amorphous 89.5BaO·10.5P2O5
functional: ML-r2SCAN+rVV10
remark: a learned potential made the glass
mean coordination of the cations: 5.88

yttrium calcium phosphide (Y2CaP3) (space group P-3m1)
functional: ML-DFT (r2SCAN)
longitudinal sound velocity: 5.93 km/s

strontium ruthenium oxide (SrRuO4) (space group I41/amd), at T = 300 K
functional: ML-DFT (r2SCAN)
heat-capacity-weighted anharmonic linewidth-to-frequency ratio in percent: 4.67

zinc tellurite (space group R3c), at T = 300 K
functional: ML-DFT (r2SCAN)
median MFP of heat-carrying phonons: 11.3 nm